README: all listed values are machine-learned estimates of what the stated method would give and should not be cited as calculations or measurements. Some random noise has been added.

The value we adopt for the ML-predicted r²SCAN relaxed separation energy per unit area of Sn(100) on LiNbO3(11-20) with 3.3 atoms of nitrogen per square nanometre trapped beneath the film (remark: not checked against measurements) is 0.75 J/m^2.
At the ML-predicted r²SCAN level, the best-site segregation energy (interface minus semiconductor interior) for a substitutional germanium atom at the buried interface of CuAl (relaxed from COD 9017528)-covered Si(111) (remark: an idealized interface) is 0.2 eV.
For a film of Sn(100) on Co-terminated CoSi(111) with 9.0 atoms of aluminum per square nanometre at the interface (remark: not checked against measurements), the relaxed separation work (lower of the values for leaving the impurity on the film or on the substrate) expected from ML-predicted r²SCAN is about 1.17 J/m^2.
Entry for selenium at a site normally held by Si at the plane of contact between TaGe2 and Si(110) (remark: an idealized interface): ML-predicted r²SCAN interfacial segregation energy = -2.79 eV.
For the Eb (neutral pair from neutral constituents, energy cost of separating the pair) for a pair made of substitutional calcium on the beryllium site and interstitial zinc in bromellite (beryllium oxide), the ML-predicted HSE value is 0.7 eV.
Here the segregation energy (best interface site versus semiconductor bulk, negative values favour pile-up) for phosphorus on the Ge sublattice in the interfacial region of Er3Si5/Ge(001) (remark: an idealized interface) is given by ML-predicted r²SCAN as about -1.9 eV.
With exchange and correlation described by ML-predicted r²SCAN, the segregation energy per dopant atom for the chlorine interstitial placed at the ZrMo2-on-Ge(111) interface (remark: an idealized interface) is about -2.78 eV.
Checked the ML-predicted r²SCAN dopant segregation energy for the indium-on-Si substitution where Zr3Ga2 (relaxed from COD 1522710) meets Si(001) (remark: an idealized interface) and got about -1.08 eV.
If ML-predicted HSE is used for the As_Ge-La_Ge complex in diamond-cubic Ge, the resulting binding energy (positive if they attract) (between neutral defects) is 1.83 eV.
